Estimates for ideal, clean interfaces

{"compound": "Fm-3m LaTe(100) on P63/m Nb3S4(11-20)", "method": "ML-estimated r2SCAN+rVV10", "work of separation [J/m²]": 1.1}
{"compound": "P4₂/mnm MgF₂ (110)/P4̄m2 CdZnTe₂ (112) [zincblende (110)] interface", "method": "ML-estimated r2SCAN+rVV10", "work of separation [J/m²]": 0.5}
{"compound": "Pm3̄m HfRu (100)/P6₃/mmc Ru (101̄0) interface", "method": "ML-estimated r2SCAN+rVV10", "work of separation [J/m²]": 5.4}
{"compound": "I4/mmm VNi3(001) on Pnma NiGe(001)", "method": "ML-estimated r2SCAN+rVV10", "work of separation [J/m²]": 3.7}
{"compound": "R3̄m KLaO₂ (101̄4)/R3̄ MgTiO₃ (011̄2) interface", "method": "ML-estimated r2SCAN+rVV10", "work of separation [J/m²]": 1.9}
{"compound": "P6₃/mmc Co (101̄0)/C222₁ BaNb₂O₆ (010) interface", "method": "ML-estimated r2SCAN+rVV10", "remark": "this method failed a lab check: work of separation", "work of separation [J/m²]": 1}
{"compound": "Pa-3 PdAs2(100) on Cmcm Hf3AlN(021)", "method": "ML-estimated r2SCAN+rVV10", "work of separation [J/m²]": 3.2}
{"compound": "I-43d Y2C3(100) on I-4 Cu2ZnSnSe4(100)", "method": "ML-estimated r2SCAN+rVV10", "remark": "this method failed a lab check: work of separation", "work of separation [J/m²]": 2.1}
{"compound": "Cmcm BaPd (010)/P6₃/mmc Tc (101̄1) interface", "method": "ML-estimated r2SCAN+rVV10", "work of separation [J/m²]": 2.1}
{"compound": "P6₃/mmc Ti (0001)/R3̄m HgIn (011̄2) interface", "method": "ML-estimated r2SCAN+rVV10", "work of separation [J/m²]": 2.8}
{"compound": "Cmcm LaRh (010)/P4/nmm Ta₂Se (001) interface", "method": "ML-estimated r2SCAN+rVV10", "work of separation [J/m²]": 1}
{"compound": "Ta₂Si (112) with a Sn (100) overlayer", "method": "ML-estimated r2SCAN+rVV10", "remark": "this method has passed no lab check, and failed one on pairs that react", "work of separation [J/m²]": 2.4}
{"compound": "Fm3̄m LuS (100)/F4̄3m GaN (110) interface", "method": "ML-estimated r2SCAN+rVV10", "remark": "this method failed a lab check: work of separation", "work of separation [J/m²]": 1.7}
{"compound": "P-31c Ti6O(0001) on F-43m NbRuSb(110)", "method": "ML-estimated r2SCAN+rVV10", "remark": "this method failed a lab check: work of separation", "work of separation [J/m²]": 3.9}
{"compound": "Fm3̄m VN (100)/P6₃/mmc CuScO₂ (112̄2) interface", "method": "ML-estimated r2SCAN+rVV10", "remark": "this method failed a lab check: work of separation", "work of separation [J/m²]": 1.7}
{"compound": "P63/mmc LaSeF(0001) on R-3m Al4C3(0001)", "method": "ML-estimated r2SCAN+rVV10", "work of separation [J/m²]": 0.9}
{"compound": "Pnma NiSi(001) on P63/mmc Pt2Si3(0001)", "method": "ML-estimated r2SCAN+rVV10", "work of separation [J/m²]": 2.8}
{"compound": "PdSi (011) with a Sr (001) overlayer", "method": "ML-estimated r2SCAN+rVV10", "remark": "this method has passed no lab check, and failed one on pairs that react", "work of separation [J/m²]": 2.1}
{"compound": "P4/mbm Hf₃Si₂ (100)/I4̄2d CuGaTe₂ (110) interface", "method": "ML-estimated r2SCAN+rVV10", "remark": "this method failed a lab check: work of separation", "work of separation [J/m²]": 2}
{"compound": "P63/mmc Ru(10-11) on P21/m HfSe3(10-1)", "method": "ML-estimated r2SCAN+rVV10", "remark": "this method failed a lab check: work of separation", "work of separation [J/m²]": 2.4}
{"compound": "I4/mcm Hf₂Ge (112)/R3̄m TlBiTe₂ (0001) interface", "method": "ML-estimated r2SCAN+rVV10", "remark": "this method failed a lab check: work of separation", "work of separation [J/m²]": 1.4}
{"compound": "Fm3̄m ThN (100)/Ima2 Ca₂Ga₂O₅ (110) interface", "method": "ML-estimated r2SCAN+rVV10", "remark": "this method failed a lab check: work of separation", "work of separation [J/m²]": 1.9}
{"compound": "Fm3̄m ErSb (100)/Pm3̄m BaSnO₃ (100) interface", "method": "ML-estimated r2SCAN+rVV10", "remark": "this method failed a lab check: work of separation", "work of separation [J/m²]": 2.2}
{"compound": "P4/mmm TiAl(101) on Fddd BaAu2P4(111)", "method": "ML-estimated r2SCAN+rVV10", "remark": "this method failed a lab check: work of separation", "work of separation [J/m²]": 2.2}